ML estimates for known or invented materials (not calculations):

[ML-r²SCAN+rVV10] (0 0 1)-oriented orthorhombic Bi1 Br1 Te1 surface in Pnma, orthorhombic: isotropic surface stress f (tensile positive) = 0.09 N/m
[ML-DFT-r2SCAN] (1 0 5)-oriented tetragonal Al8 Ru10 Sc4 Si3 surface in P4/mmm, tetragonal: isotropic surface stress f (tensile positive) = 1.94 N/m
[ML-DFT-r2SCAN] In2Ge2O7 in C2/m, (010) surface: isotropic surface stress f (tensile positive) = 1.00 N/m
[ML-DFT-r2SCAN] (1 0 -1)-oriented monoclinic Mg6 Sr1 Zn3 surface in P21/m, monoclinic: isotropic surface stress f (tensile positive) = 0.58 N/m
[ML-DFT-r2SCAN] (1 0 0)-oriented tetragonal Cd1 Se5 Zn4 surface in I-4m2, tetragonal: isotropic surface stress f (tensile positive) = 0.31 N/m
[ML-DFT-r2SCAN] (13-40)-oriented hexagonal N8 Si5 Ti1 surface in P-6, hexagonal: isotropic surface stress f (tensile positive) = 0.04 N/m
[ML-DFT-r2SCAN] (2 1 1)-oriented cubic Nb3 O9 Sn2 surface in I23, cubic: isotropic surface stress f (tensile positive) = 0.06 N/m
[ML-DFT-r2SCAN] (1 0 0)-oriented orthorhombic Se2 Te1 surface in Pnnm, orthorhombic: isotropic surface stress f (tensile positive) = 0.16 N/m
[ML-DFT-r2SCAN] (1 1 3)-oriented tetragonal Au2 Mo1 Rh1 surface in P4/mmm, tetragonal: isotropic surface stress f (tensile positive) = 2.84 N/m
[ML-DFT-r2SCAN] YVO4 in I41/amd, (105) surface: isotropic surface stress f (tensile positive) = 1.10 N/m
[ML-DFT-r2SCAN] (10-12)-oriented hexagonal Hf2 N2 S1 surface in P63/mmc, hexagonal: isotropic surface stress f (tensile positive) = 1.15 N/m
[ML-DFT-r2SCAN] TiZn5C5 in C2/m, (010) surface: isotropic surface stress f (tensile positive) = 1.30 N/m